Surrogate-model predictions

## film of ScSe(100) [Fm-3m] on LaOBr(001) [P4/nmm]
estimated r2SCAN+rVV10 results
remark: this method failed a lab check: work of separation
work of separation: 0.26 J/m²

## film of InTe(100) [Fm-3m] on Ge(100) [Fd-3m]
estimated r2SCAN+rVV10 results
remark: this method failed a lab check: work of separation
work of separation: 0.97 J/m²

## film of InVO4(011) [Cmcm] on Gd3BiO3(20-1) [C2/m]
estimated r2SCAN+rVV10 results
work of separation: 2.35 J/m²

## Au(001) coating on Ti-ended Ti3SiC2(0001)
estimated r2SCAN+rVV10 results
remark: this method has passed no lab check, and failed one on pairs that react
work of separation: 4.57 J/m²

## film of LaZn5(0001) [P6/mmm] on YH2(111) [Fm-3m]
estimated r2SCAN+rVV10 results
work of separation: 1.73 J/m²

## film of Pd4Se(110) [P-42_1c] on ZrSi2(001) [Cmcm]
estimated r2SCAN+rVV10 results
work of separation: 4.1 J/m²

## Cmcm TiSi2(010) on I-42d CuGaS2(103)
estimated r2SCAN+rVV10 results
remark: this method failed a lab check: work of separation
work of separation: 1.91 J/m²

## P42/nmc HfO2(001) on I-42d SiO2(001)
estimated r2SCAN+rVV10 results
work of separation: 3 J/m²

## Fd-3m HfW2(110) on F-43m BeSe(110)
estimated r2SCAN+rVV10 results
remark: this method failed a lab check: work of separation
work of separation: 2.13 J/m²

## film of PbSe(100) [Fm-3m] on BAsO4(100) [I-4]
estimated r2SCAN+rVV10 results
work of separation: 0.29 J/m²

## film of YSi2(10-10) [P6/mmm] on NbN(10-11) [P-6m2]
estimated r2SCAN+rVV10 results
work of separation: 3.08 J/m²

## film of Ni3S2(10-11) [R32] on Fe3Al2Si4(010) [Cmcm]
estimated r2SCAN+rVV10 results
work of separation: 1.92 J/m²